Every entry in this file is a machine-learned estimate of what the listed functional would return, not a calculated or measured result. Some random noise has been added.

Property: pairing energy (isolated neutral defects minus neutral pair, positive if bound); system: the S_i defect and a single Zn interstitial on neighbouring sites in SiGe, ordered as zinc blende (the real alloy is random); ML-HSE06 value: about 0.8 eV.
If ML-HSE06 is used for a single Se atom replacing Si adjacent to Co on the Si sublattice in Si (Fd-3m) (remark: all defects neutral), the resulting pairwise binding energy is about 2.0 eV.
Result for Si (Fd-3m) with substitutional Te sitting right next to Mn at an interstitial site (remark: all defects neutral), ML-HSE06 level, defect-defect binding energy: 0.9 eV.
ML-HSE06 puts the neutral complex binding energy for an extra Zn atom between lattice sites with Co occupying one Ge site as its nearest neighbour in SiGe at 1.9 eV.
The ML-HSE06 binding energy for a defect pair in silicon with substitutional Mn next to substitutional Cu (remark: all defects neutral) is about 0.6 eV.
ML-HSE06 | a complex of one vacancy and two B on adjoining lattice sites in Ge with interstitial Zr attached | trapping energy (energy released when the neutral cluster binds one more neutral interstitial) | 4.3 eV
The ML-HSE06 interstitial detachment energy (cost of moving the added interstitial far from the cluster, all species neutral) for one Cr atom in an interstitial position attached to a vacancy decorated with one Sb on adjacent substitutional sites in silicon is 2.92 eV.
The defect binding energy (pair and separate parts all uncharged, positive means bound) that ML-HSE06 assigns to substitutional Hf on the Si site and one W atom in an interstitial position side by side in SiGe (F-43m) is 1.13 eV.
For the pair dissociation energy (energy needed to split the neutral pair into isolated neutral defects) of N on a host lattice site as a nearest neighbour of the C-on-Ge substitution in Ge (Fd-3m), ML-HSE06 yields about 0.2 eV.
[ML-HSE06] The pair binding energy (energy of the isolated neutral defects minus that of the neutral pair) for Ba occupying one Si site in the first coordination shell of S at a site normally held by Ge in SiGe is about 3.08 eV.
The defect-pair binding energy that ML-HSE06 assigns to Ru at an interstitial site next to B at a site normally held by Ge in SiGe, ordered as zinc blende (the real alloy is random) (remark: all defects neutral) is 0.83 eV.
In ML-HSE06, the interstitial detachment energy (cost of moving the added interstitial far from the cluster, all species neutral) associated with the Fe interstitial attached to the Zn3V complex in Ge (Fd-3m) is 2.07 eV.
The ML-HSE06 functional places the defect binding energy (pair and separate parts all uncharged, positive means bound) for a defect pair in SiGe (F-43m) with a single Au atom replacing Ge next to the Ru interstitial at 1.7 eV.
Evaluating the neutral-state binding energy for Ge with a single vacancy sitting right next to a single Co interstitial with ML-HSE06 gives about 2.84 eV.
For the 1NN complex of a single Zn atom replacing Ge with an extra C atom between lattice sites in germanium, the binding energy (neutral pair relative to its separate neutral parts, positive if bound) at the ML-HSE06 level of theory is 1.47 eV.
